# Machine-learning estimates for real and hypothetical materials (not calculations)

We ran ML-r²SCAN on orthorhombic Y$_{5}$AgAlBi(011) (Fmmm, No. 69) and found that its workfunction is 3.11 eV.
We ran ML-r2SCAN+rVV10 on hexagonal Sb$_{2}$GaC(10$\bar{1}$0) (P6$_{3}$/mmc, No. 194) and found that its workfunction is 4.41 eV.